<!-- Cu6AsS5Cl ML-estimated forbidden gap: 1.61 eV -->